# Neural-network predictions for known or invented materials

[ML-r²SCAN+rVV10 with HSE06 band edges] TiW(100) [bcc (100)] on a MnSe(100) substrate (remark: this method failed a lab check): n-type Schottky barrier height = 1.08 eV
[ML-r²SCAN+rVV10 with HSE06 band edges] Au(110) on a LaCuOS(102) substrate (remark: this method failed a lab check): n-type Schottky barrier height = 2.03 eV
[ML-r²SCAN+rVV10 with HSE06 band edges] Ti₂AlN(0001) on a BaO₂(001) substrate (remark: this method failed a lab check): n-type Schottky barrier height = 2.34 eV
[ML-r²SCAN+rVV10 with HSE06 band edges] TiN(100) on a BaTiF₆(101̄0) substrate (remark: this method failed a lab check): n-type Schottky barrier height = 0.50 eV